Calculated results with some random noise added

approximate HSE06 gives a vacancy left by a missing Ga atom paired with Be at a site normally held by Ga at nearest-neighbour distance in zinc-blende GaSb (F-43m) (remark: Be_Ga–v_Ga(-1) may not be converged) a binding energy (positive if they attract) (between neutral defects) of -0.01 eV. approximate HSE06 gives P substituting for Si and the V_Si defect side by side in SiGe, ordered as zinc blende (the real alloy is random) (remark: P_Si–v_Si can rearrange into a lower defect; P_Si(+1) can rearrange into a lower defect) a binding energy in the neutral charge state of 1.15 eV. approximate HSE06 gives H at an interstitial site next to Sr substituting for La in hexagonal La2O3 a binding energy (positive if they attract) (between neutral defects) of 4.43 eV. approximate HSE06 predicts that C in place of one Si atom next to a H_i interstitial in 4H-SiC (P63mc) has a binding energy (positive if they attract) (between neutral defects) of 2.67 eV. approximate HSE06 gives Al occupying one Ga site with Ge substituting for Ga as its nearest neighbour in β-Ga2O3 a binding energy with the Fermi level at the conduction band's bottom of -0.09 eV. approximate HSE06 gives Sr at a site normally held by Hf paired with C on the O sublattice at nearest-neighbour distance in o-HfO2 (Pca21) a E_B (neutral) of 5.63 eV. approximate HSE06 gives the Mg_In-Zn_In complex in zinc-blende InP a binding energy (positive if they attract) (Mg_In(-1) + Zn_In(-1) → Mg_In–Zn_In(-2)) of -0.43 eV. approximate HSE06 gives substitutional C on the As sublattice next to C substituting for As in In0.5Ga0.5As, with In and Ga in alternate (001) planes (the real alloy is mostly random) a binding energy of the -2 complex of -0.32 eV. approximate HSE06 gives an extra, interstitial nitrogen atom beside substitutional boron on the gallium sublattice in wurtzite GaN a binding energy (positive if they attract) (Fermi level at the valence band's top) of 1.57 eV. approximate HSE06 predicts that the In_Ga-Mg_Ga pair in ZB GaAs has a binding energy with pair and constituents neutral of 0.16 eV. approximate HSE06 gives the P_Si-Y_Zr complex in zircon, ZrSiO4 a binding energy (positive if they attract) (between neutral defects) of 6.52 eV. approximate HSE06 predicts that Y on the Hf sublattice and the Al_Hf substitutional defect on neighbouring sites in Hf0.5Zr0.5O2 in hafnia's polar orthorhombic form, with Hf and Zr in alternate (001) planes (remark: the host may rearrange around Al_Hf–Y_Hf(0)) has a reaction energy gain for Al_Hf(0) + Y_Hf(0) → Al_Hf–Y_Hf(0) of 1.54 eV. approximate HSE06 predicts that the P_Si-O_i complex in alpha-quartz SiO2 (P3221) has a binding energy of the neutral pair of 3.52 eV. approximate HSE06 gives the W_In-V_Zn complex in crystalline InGaZnO4, with Ga and Zn ordered in rows an energy lowering upon pairing, W_In(+2) + v_Zn(-2) → W_In–v_Zn(0) of 1.96 eV. approximate HSE06 gives Cl substituting for S immediately neighbouring Cl at a site normally held by S in 2H-WS2 (P63/mmc) a fixed-charge binding energy for Cl_S(0) + Cl_S(0) → Cl_S–Cl_S(0) of 0.65 eV. approximate HSE06 predicts that the Na_Mg-H_i pair in MgO (Fm-3m) has an energy gain upon Na_Mg(-1) + H_i(-1) → Na_Mg–H_i(-2) of -0.59 eV. approximate HSE06 gives a complex of Si on the Zr sublattice and a single Nb atom replacing Zr at nearest-neighbour separation in monoclinic ZrO2 a fixed-charge binding energy (q = -1) of 0.22 eV. approximate HSE06 gives the F_O-F_O complex in rutile SnO2 (P42/mnm) a neutral binding energy of -0.24 eV. approximate HSE06 predicts that Mg in place of one In atom beside substitutional C on the O sublattice in bixbyite In2O3 (remark: C_O–Mg_In(+5) may not be converged; C_O(+6) may not be converged; the host may rearrange around Mg_In(+1)) has a complex binding energy with E_F at the host's own trapped hole's level of 3.05 eV. approximate HSE06 gives phosphorus substituting for selenium paired with a Re_W substitution in 2H-WSe2 (remark: the donor level of Re_W is probably too deep) an equilibrium binding energy at the conduction band's bottom of 0.02 eV. approximate HSE06 predicts that Pt substituting for Si adjacent to a single C atom replacing Si in silicon has a pair binding energy for a Fermi level at mid-gap of 0.54 eV. approximate HSE06 gives N substituting for Se paired with a missing Se atom in zinc-blende ZnSe an energy released by the reaction N_Se(-1) + v_Se(+2) → N_Se–v_Se(+1) of 0.9 eV. approximate HSE06 gives Zr on Al's site next to Zr on Al's site in wurtzite AlN a binding energy for Zr_Al(0) + Zr_Al(+1) → Zr_Al–Zr_Al(+1) of 0.76 eV. approximate HSE06 gives C at a site normally held by N and a vacancy on the O sublattice side by side in orthorhombic Si2N2O a binding energy for all-neutral constituents of 0.02 eV. approximate HSE06 gives F on O's site next to Hf on Y's site in cubic Y2O3 (Ia-3) a Fermi-level-dependent binding energy at mid-gap of -0.47 eV. approximate HSE06 predicts that a nearest-neighbor pair of S on the O site and a F atom occupying an O site in zincite (ZnO) has a fixed-charge binding energy for F_O(+1) + S_O(0) → F_O–S_O(+1) of -0.04 eV. approximate HSE06 gives substitutional As on the Te site immediately neighbouring a vacancy on the Te sublattice in zinc-blende CdTe (remark: the host may rearrange around As_Te–v_Te(-1)) a binding energy (Fermi level at the conduction band's bottom) of -0.07 eV. approximate HSE06 gives a nearest-neighbor pair of tantalum in place of one molybdenum atom and carbon substituting for sulfur in 2H-MoS2 a binding energy of the complex formed via C_S(0) + Ta_Mo(-1) → C_S–Ta_Mo(-1) of -0.71 eV.